Learned estimates of DFT results for materials that may not exist:

## CuW3O8 (C2/m)
ML-r2SCAN+U results
phonon free energy at 200 K: 56 meV/atom

## SrGaAlS4 (P4/nbm)
ML-r2SCAN+rVV10 shifted to the HSE06 gap results
index of refraction at 589 nm: 2.2

## ordered SiSb4Te0.5S0.5C2 (P-6m2)
ML-r²SCAN results
CIELAB lightness: 71

## Pb5Se2Cl6 (C2/m)
ML-r2SCAN+rVV10 and r2SCAN results
electron polaron coupling constant α: 2.7